Surrogate-model predictions for possibly hypothetical materials

Calculations on monoclinic YAsO₄ [P2₁/c, monoclinic] with ML-r2SCAN yield an αV/3 at 300 K of 7.0 ppm/°C.
With ML-r2SCAN, we obtain for a triclinic Cs₂Nd₂TiGeO₈(101̄) slab [P1, triclinic] (remark: 4f levels left out) an ionization potential (IP) of 4.38 eV.
Calculations on the junction between Zn₀.₈₇₅Cd₀.₁₂₅Se and ZnSe (substrate: Ge(110)) with ML-HSE06 with spin–orbit coupling (remark: this method failed a lab check) yield a CBO (second layer relative to the first layer) of 0.11 eV.
Calculations on interstitial Ra in Ra3TiS5 [I4/mcm] (in the growth that favours it most) with ML-r2SCAN+rVV10 with HSE06 band edges (remark: further charges may be stable) yield a formation energy with the Fermi level at midgap of 3.44 eV.